A fitted model's guesses (not calculations)

At the ML-HSE06 with spin–orbit coupling level, Si0.15625Ge0.75Sn0.09375/MgS0.875Te0.125 on GaAs(001) (remark: this method failed a lab check) shows a valence band offset (Si0.15625Ge0.75Sn0.09375 relative to MgS0.875Te0.125) of 2.2 eV.
At the ML-r2SCAN meta-GGA level, monoclinic TiRb2F8 in C2/m, no. 12 shows an electron effective mass m* of 26 m_0.